Provenance: each value below was estimated by a machine-learned model emulating the named method, and none was calculated or measured. Some random noise has been added.

According to ML-estimated r2SCAN+rVV10, the work of separation after relaxation for Ga(010) bonded to Ta-ended tungsten carbide-type TaN(10-11) with an amount of B equivalent to 0.90 ML in between (remark: this method has passed no lab check, and failed one on pairs that react) equals about 3.4 J/m².
The value we adopt for the ML-estimated HSE06 pairwise binding energy of SiGe, ordered as zinc blende (the real alloy is random) with H on the Si sublattice sitting right next to P substituting for Ge (remark: all defects neutral) is 1.63 eV.
Within the ML-estimated r2SCAN approximation, the impurity-modified work of separation for an overlayer of Cu(111) on MnP-type NiGe(011) with 4.2e14 atoms/cm² of Cl at the buried interface (remark: not checked against measurements) takes the value about 0.8 J/m².
System: the Mo(110)/HfO2(111) (baddeleyite structure) stack with a sheet density of 1.0e15 H atoms per cm² between the layers (remark: this method failed a lab check: a work of adhesion's change between two substrates); functional: ML-estimated r2SCAN+rVV10; relaxed work of adhesion: 1.1 J/m².
For substitutional Au on the Si site and substitutional In on the Ge site on neighbouring sites in SiGe (F-43m), ML-estimated HSE06 gives the neutral binding energy (referenced to the two isolated neutral defects, positive if pairing is favoured) as 0.9 eV.
For the dopant segregation energy (positive if the dopant prefers the semiconductor interior to every interface site) for the Ti interstitial where ScRh3 (relaxed from COD 2310176) meets SiGe(001) (remark: an idealized interface), the ML-estimated r2SCAN value is -2.37 eV.
Question: For an interface between Zn and Si(001) containing the Fe_i defect (remark: an idealized interface), what is the best-site segregation energy (interface minus semiconductor interior) in ML-estimated r2SCAN? Answer: -1.1 eV.
Method: ML-estimated r2SCAN; property: segregation energy (best interface site versus semiconductor bulk, negative values favour pile-up); structure: Sn on a host lattice site sitting between the CuS2 film and the Si(110) surface (remark: an idealized interface); value: about 0.0 eV.
The ML-estimated r2SCAN dopant segregation energy (positive if the dopant prefers the semiconductor interior to every interface site) for the Ru_i defect at the interface that Ge(111) forms with Y (remark: an idealized interface) is -1.9 eV.
We report the ML-estimated r2SCAN segregation energy (best interface site versus semiconductor bulk, negative values favour pile-up) for the amorphous Hf0.9Si0.1O1.45N0.36/SiGe(001) heterointerface hosting an interstitial Cl atom (remark: an idealized interface; a learned potential made the glass) as about -4.54 eV.
Modelling Be on the Si sublattice at the interface of HfZn2 (relaxed from COD 7221109) on Si(110) (remark: an idealized interface) with ML-estimated r2SCAN, one finds that the segregation energy (best interface site versus semiconductor bulk, negative values favour pile-up) is -1.71 eV.
The ML-estimated r2SCAN result for the interfacial work of separation of Bi(0001) on Sc-ended ScB2(0001) (aluminium diboride structure) with 2.00 ML of Mg between them (remark: not checked against measurements) is 0.7 J/m².
For an extra Pt atom between lattice sites located at the Ge(111)/ZrSi boundary (remark: an idealized interface), the best-site segregation energy (interface minus semiconductor interior) at the ML-estimated r2SCAN level of theory is -2.56 eV.
We consider Na(110) on TaN(001) (rock salt structure) with Al at a coverage of 1.44 ML where the two meet (remark: this method has passed no lab check, and failed one on pairs that react), for which the ML-estimated r2SCAN+rVV10 relaxed interfacial work of separation is 0.99 J/m².
